Calculated results with some random noise added

## monoclinic hafnium dioxide (P2_1/c, no. 14), Sr-Sn pair (Sr_Hf–Sn_Hf)
approximate HSE06 results
remark: the host may rearrange around Sn_Hf–Sr_Hf(+1); a lower state of Sn_Hf–Sr_Hf(+1) may be missing; the host may rearrange around Sr_Hf(+1)
binding energy (positive if they attract) (Sn_Hf(0) + Sr_Hf(+1) → Sn_Hf–Sr_Hf(+1)): 0.15 eV